Neural-network predictions for real and hypothetical materials (not first-principles results).

| compound | theory | interface energy [J/m2] |
|---|---|---|
| Si(100) covered by CuTe | ML-r2SCAN meta-GGA | 0.51 |
| β-Ga₂O₃(2̄01) covered by VSi₂ | ML-r2SCAN meta-GGA | 0.05 |
| N-terminated diamond(100) covered by GdB₆ | ML-r2SCAN meta-GGA | 2.08 |
| GaSb(110) covered by NiSi | ML-r2SCAN meta-GGA | 1.05 |
| InP(100) covered by Hf₅Ga₃ | ML-r2SCAN meta-GGA | -0.51 |
| N-terminated diamond(100) covered by Pd₂B | ML-r2SCAN meta-GGA | 3.46 |
| 4H-SiC(0001) covered by Gd | ML-r2SCAN meta-GGA | 0.61 |
| Si(100) covered by MoNi₃ | ML-r2SCAN meta-GGA | -0.30 |